Estimates, from a fitted model

For each compound: ML-estimated band gap [electronvolts]; ML-estimated room-temperature thermal conductivity [W/(m K)]; ML-estimated optical dielectric constant
MnI 3.1 1.72 5.6
Rb3.5K0.5B9S9 2.9 2.27 3.96
InGaCu0.2Li0.8S3.5 2.8 2.55 4.93
ZnCaS2 3.5 2.67 5.2
Tb3.2Lu0.8TiSe4O4 0.30 1.53 7.2
GdBP2O8 7.5 4.31 2.84
SrGa0.5Al1.5Se4 3.5 1.09 5.2
H0.6F1.4 5.9 1.72 2.12
As2S2O3 2.9 2.48 4.25
CdAl1.9In0.1Se4 3.0 1.62 5.6
Zn0.9Mn0.1Te 2.3 3.98 7.4
Eu2ZnGe1.9Si0.1Se6O 2.0 1.00 6.1
Mo3C6O6F11 2.4 3.00 2.86
Pmn2_1 Cu2CdGeS1.5Se2.5 1.6 1.52 7.8
SnZnSrS4 2.9 1.19 4.99
CoMg2Rb4Ge6Se17 1.9 0.71 5.2